Estimated by a model fitted to DFT

According to ML-predicted r²SCAN+rVV10, Mo(110) on top of HfSi2(101) (remark: this method has passed no lab check, and failed one on pairs that react) has an interface separation energy of 3.91 J/m^2.
According to ML-predicted r²SCAN+rVV10, P21/m Ir4Si5(001) on P-6m2 ZrTe(10-10) has a work of separation per unit area of 0.94 J/m^2.
According to ML-predicted r²SCAN+rVV10, Pm-3m CoAl(110) on Pnma ZrPtGe(001) has a work of separation per unit area of 3.47 J/m^2.
According to ML-predicted r²SCAN+rVV10, the face-centered cubic Pd(100)/monoclinic CuAl(11-2) interface has a work of separation per unit area of 4.27 J/m^2.
At the ML-predicted r²SCAN+rVV10 level, Cmcm ScSi(010) on Fd-3m YPt2(111) shows a work of separation per unit area of 3.07 J/m^2.
At the ML-predicted r²SCAN+rVV10 level, I4/mcm Co2B(101) on Fm-3m Al(100) shows a work of separation per unit area of 4.22 J/m^2.
At the ML-predicted r²SCAN+rVV10 level, the tetragonal TaO2(101)/tetragonal BaTiO3(110) interface (remark: this method failed a lab check: work of separation) shows a work of separation per unit area of 1.65 J/m^2.
At the ML-predicted r²SCAN+rVV10 level, Pb(001) on top of Sr-ended SrSnO3(010) (remark: this method failed a lab check: a work of adhesion's change between two substrates) shows an interface separation energy of 0.48 J/m^2.
At the ML-predicted r²SCAN+rVV10 level, the cubic NiAl(110)/hexagonal LaGa2(10-11) interface shows a work of separation per unit area of 2.2 J/m^2.
At the ML-predicted r²SCAN+rVV10 level, the trigonal Ti2O(01-11)/cubic Ir(111) interface shows a work of separation per unit area of 5.38 J/m^2.
According to ML-predicted r²SCAN+rVV10, P-3m1 PtSe2(0001) on R-3m LaCuO2(01-12) (remark: this method failed a lab check: work of separation) has a work of separation per unit area of 0.49 J/m^2.
According to ML-predicted r²SCAN+rVV10, the monoclinic LaNbO4(010)/trigonal Ho2O2Se(01-11) interface has a work of separation per unit area of 0.97 J/m^2.